Estimated by a model fitted to DFT

formula & symmetry & system & method & remark & result \\
\hline
ZnTe & F-43m & Si_Zn–V_Zn pair with charge -2, zinc-blende & estimated HSE06 & - & migration barrier 1.73 eV \\
rhombohedral LaAlO3 & - & single In atom replacing La as a nearest neighbour of the Cu-on-Al substitution & ML-predicted HSE06 & - & reaction energy gain for Cu_Al(-1) + In_La(0) → Cu_Al–In_La(-1) 0.23 eV \\
cuprite Cu2O & - & Lu on Cu's site next to interstitial Li & ML-predicted HSE06 & - & binding energy evaluated at the valence band's top -2.54 eV \\
InP & - & diffusing Hf interstitials with charge 0, zinc-blende & surrogate r2SCAN & - & activation energy for migration 1.51 eV \\
diamond cubic Si & Fd-3m & Bi on Si's site next to interstitial vanadium (V, which isn't a vacancy) & ML-hybrid DFT (HSE06) & shallow levels aren't counted & (+/0) charge transition level above the VBM 0.81 eV \\
TiSi2 & Fddd & Sn migration by the vacancy mechanism, C54, on Si's site, paired with a vacancy of Si & surrogate r2SCAN & - & migration enthalpy 1.36 eV \\
SiGe, ordered as zinc blende (the real alloy is random) & - & Cr interstitial next to the In-on-Si substitution & surrogate HSE06 & shallow levels aren't counted & transition level above valence band (+1/0) 0.42 eV \\
diamond-cubic Ge & Fd-3m & nearest-neighbor pair of interstitial cobalt and an O_Ge substitution & ML-estimated HSE06 & - & binding energy for O_Ge(-2) + Co_i(+1) → O_Ge–Co_i(-1) 1.55 eV \\
NiSi & - & Mo_Si with a neighbouring V_Si, orthorhombic & ML-estimated r2SCAN & - & migration energy 1.82 eV \\
zinc-blende BAs & - & complex of the P_B substitutional defect and the Ta-on-B substitution at nearest-neighbour separation & surrogate HSE06 & shallow levels aren't counted & transition level above valence band (+2/+1) 1.03 eV \\
hexagonal La2O3 & - & complex of a Re_La substitution and a zirconium atom occupying a lanthanum site & ML-predicted HSE06 & shallow levels aren't counted & transition level below conduction band (0/-1) 0.82 eV \\
4H-SiC & - & Mg occupying one Si site paired with a single Pd atom replacing C at nearest-neighbour distance & ML-HSE06 & shallow levels aren't counted & (-1/-2) level measured from the valence band maximum 2.54 eV \\
monoclinic ZrO2 & - & single Li interstitial and substitutional C on the Zr site side by side & estimated HSE06 & - & binding energy for E_F pinned at mid-gap 1.19 eV \\
monoclinic HfO2 & - & Ag on Hf's site next to F on O's site & surrogate HSE06 & - & fixed-charge binding energy (q = -2) 1.38 eV \\
romarchite (SnO) & - & V_O-Mn_i pair & ML-HSE06 & shallow levels aren't counted & +3/+2 thermodynamic level (from VBM) 0.15 eV \\
Al2O3 & R-3c & I substituting O and migrating via a O vacancy in charge state +3, corundum & surrogate HSE06 & - & migration barrier 2.98 eV \\
rock-salt MgO & - & interstitial Pt carrying total charge +2 & ML-estimated HSE06 & - & migration barrier 1.29 eV \\
CoSi2 & Fm-3m & Ag_Si with a neighbouring V_Si, fluorite-type & ML-estimated r2SCAN & - & diffusion barrier 1.82 eV \\
wurtzite AlN & - & C_N-La_Al pair & ML-HSE06 & shallow levels aren't counted & transition level below conduction band (+4/+3) 5.18 eV \\
cubic Sc2O3 & Ia-3 & one Mn atom in an interstitial position immediately neighbouring the N-on-O substitution & estimated HSE06 & - & charge-neutral pair binding energy 2.63 eV \\
orthorhombic Si2N2O & - & extra, interstitial N atom beside As at a N site & ML-HSE06 & shallow levels aren't counted & transition level above valence band (+1/0) 2.49 eV \\
wurtzite GaN & P63mc & Si_Ga-W_Ga pair & surrogate HSE06 & - & binding energy (positive if they attract) (Si_Ga(+1) + W_Ga(0) + e⁻ → Si_Ga–W_Ga(0)) 0.13 eV \\
cubic ZnS & - & F on the S sublattice directly beside interstitial Li & surrogate HSE06 & - & binding energy evaluated at the valence band's top -0.18 eV \\
β-Ga2O3 & C2/m & first-neighbour pair formed by Co at an interstitial site and the In-on-Ga substitution & ML-estimated HSE06 & shallow levels aren't counted & +2/+1 level relative to the VBM 2.48 eV \\
β-Si3N4 & - & calcium on the silicon site paired with the silicon vacancy & ML-predicted HSE06 & shallow levels aren't counted & -4/-5 ionization level above the VBM 3.77 eV \\
GaAs & F-43m & vacancy-mediated Si diffusion, zinc-blende, on As's site, paired with a vacancy of As, charge 0 & ML-estimated r2SCAN & - & migration barrier 2.57 eV \\
α-quartz SiO2 & - & P on Si's site next to interstitial N & ML-HSE06 & - & energy gain upon P_Si(+1) + N_i(0) → P_Si–N_i(+1) 0.25 eV \\
cubic Y2O3 & - & nearest-neighbor pair of Ti on the Y site and Ge replacing an Y atom & ML-predicted HSE06 & shallow levels aren't counted & 0/-1 level, VBM-referenced 4.04 eV \\
zinc-blende GaP & - & N-on-P substitution paired with Sn substituting for Ga at nearest-neighbour distance & ML-estimated HSE06 & - & binding energy for E_F pinned at mid-gap 0.04 eV \\
InGaAs2 & P-4m2 & Cr interstitial [+2], ordered zinc-blende & estimated HSE06 & - & migration enthalpy 0.64 eV \\
tetragonal SrTiO3 & I4/mcm & Ge_Sr substitutional defect immediately neighbouring Hf substituting for Sr & ML-estimated HSE06 & shallow levels aren't counted & 0/-1 level, VBM-referenced 3.32 eV \\
zircon (ZrSiO4) & - & substitutional Sc on the Si site directly beside B substituting for Si & surrogate HSE06 & - & binding energy associated with B_Si(+1) + Sc_Si(0) → B_Si–Sc_Si(+1) 1.22 eV \\